Surrogate-model predictions

compound & method & remark & ideal work of separation (W_sep) [J m⁻²] \\
\hline
Ni3Se2(10-11) on a MoP(10-10) substrate & surrogate r2SCAN+rVV10 & - & 1.49 \\
Pm-3m TmIn3(100) on Immm Rb2PtS2(001) & surrogate r2SCAN+rVV10 & this method failed a lab check: work of separation & 0.48 \\